Approximate values from a learned model for materials that may not exist

Crystal  Symmetry  Theory  Formation enthalpy [eV atom⁻¹]
sodium strontium magnesium fluoride Na3SrMg2F9  P-3m1  ML-r²SCAN  -3.52